Output of a DFT surrogate for materials that may not exist (not simulated directly)

[an ML model of a dielectric-dependent hybrid + SOC] junction between β-Ga₂O₃ and β-In₀.₅Ga₁.₅O₃, pseudomorphic on β-Al₁.₂₅In₀.₅Ga₀.₂₅O₃(2̄01) (remark: this method failed a lab check): electron barrier from β-Ga₂O₃ into β-In₀.₅Ga₁.₅O₃ = -0.10 eV
[ML-r²SCAN] BaIn₂As₂ in R3̄m: bare plasma frequency ωpl = 0.64 eV
[ML-r²SCAN] YPtAl in Cmcm: bulk resistivity at room temperature = 28.5 μΩ·cm
[ML-r2SCAN with HSE06 band edges] zinc tin trioxide (ZnSnO₃) in R3̄, gallium on the tin site (Ga_Sn) (remark: further charges may be stable): (-/0) level relative to the valence band maximum = 1.13 eV
[ML-r²SCAN] YMo₂SbSe₉ in C2/c: mh* = 3.04 m₀
[ML-r2SCAN+rVV10] LiMg₆AlO₈ in Fm3̄m: predicted Eg = 6.20 eV
[ML-r2SCAN+rVV10 with HSE06 band edges] P4/mmm MnPd(101) on top of Fm3̄m cadmium oxide (100) (remark: this method failed a lab check): Schottky barrier height for electrons = -0.99 eV
[ML-r2SCAN+rVV10] KCaBr3 in Pnma, (001) surface, from the bulk band edges: E_vac − E_VBM = 7.35 eV
[ML-r²SCAN] film of platinum monobismuthide on a-HfO₂ (remark: a learned potential made the glass): ideal work of separation with unrelaxed surfaces = 0.21 J m-2
[ML-r2SCAN+U] NdTi₂O₄ in Pnma: average electron effective mass = 2.36 m₀
[ML-r²SCAN] SrIn2AgSn4 in P4/mmm: bare plasma frequency ωpl = 5.54 eV
[ML-RPBE] Hf5Ga2N3 in R-3m, (0001) surface: RPBE ΔE_ads(*H) = -1.25 eV
[ML-r²SCAN] a-La₂O₃-Y₂O₃-SiO₂ (molar ratio 44.2:32.7:23) (remark: a learned potential made the glass): predicted electronic gap counting tail states = 4.05 eV
[ML-r²SCAN] Hf₂In₆Ge₆S₂₄O in P1̄, (21̄1) face, from the bulk band edges: E_vac − E_VBM = 6.70 eV
[ML-HSE] BaZn2O2 in I41/amd, Ba on Zn's site (remark: further charges may be stable): (0/+) level relative to the valence band maximum = 0.58 eV
[ML-r²SCAN] zirconium monosilicide (ZrSi) in Cmcm, Si–Zr exchange defect, charge: 0: close anti-site pair energy = 5.89 eV
[ML-r²SCAN] MnPt3 in Pm-3m, Pt and Mn on each other's sites, charge: 0: close anti-site pair energy = 1.14 eV
[ML-r²SCAN] RbAg3S2 in C2/m: r2SCAN-calculated ε_inf = 6.46
[ML-r2SCAN+rVV10] bilayer MnSb2Se4 (remark: this method failed a lab check): interfacial work of separation = 0.307 J m-2
[ML-r²SCAN] Ca₂Mg₂Ga₂Te₇ in Pmmn: bulk modulus B = 33.5 GPa
[ML-r²SCAN] CsRbP₂H₄S₂O₆ in P1̄: mh* = 14.6 m₀
[ML-r2SCAN with HSE06 band edges] BaLa₂O₄ in Fd3̄m, zinc interstitial (Znᵢ), in the growth that favours it most (remark: further charges may be stable): formation energy (EF = Eg/2) = 0.47 eV
[ML-r²SCAN] a-TiO₂-In₂O₃ (molar ratio 78:22) (remark: a learned potential made the glass): total dielectric constant (electronic + ionic) = 25.1
[an ML model of the study of adsorption in HSE06 (starting from r2SCAN's structures)] NbTi₃ in P6₃/mmc, (202̄1) face: HSE06 adsorption energy of S = -3.88 eV